Surrogate-model predictions

estimated r2SCAN+rVV10 run on Tm(0001)/CoSi(111) interface finished: separation work = 4.43 J m-2